Estimates, from a fitted model

Columns: ML-estimated indentation hardness [gigapascals]; ML-estimated melting point [K]; ML-estimated bulk modulus [GPa]; ML-estimated highest phonon frequency [THz]; ML-estimated thermal conductivity [W/(m K)]
CuCl·2H2O 1.29, 474, 25.0, 95.3, 1.40
Ti0.3Al0.7N (Fm-3m) 29.1, 2360, 256, 20.2, 30.3
LaScTe 2.47, 1866, 57, 5.85, 4.79
Sm2.79Ho0.21NbO7 7.9, 2303, 133, 24.7, 0.91
Ni24Pt15.2Co60.8 1.98, 1613, 206, 8.40, 85
AgF13Sb2Tl2 1.42, 566, 21.0, 19.7, 0.65
Ga0.94Al0.06As 6.5, 1396, 74, 10.1, 15.5
ScSr 0.59, 1159, 23.7, 5.07, 20.3
Ni2Sn 3.99, 1326, 156, 7.64, 29.7
Nb6.3V0.7Co6 11.4, 1650, 228, 9.71, 6.3
B4ErNd (Pbam) 13.3, 2323, 153, 22.5, 26.5
C3HfMoZr (Fm-3m) 22.0, 3090, 257, 20.6, 14.9
Fe4O 5.5, 1420, 142, 14.7, 14.0
TiAl0.16Ge1.84 6.4, 1469, 120, 10.3, 15.0
Hf3B3.98Ga0.02 (Immm) 22.9, 2871, 223, 23.3, 46.3
Al2GeSb2Te4 2.00, 936, 29.9, 9.80, 0.96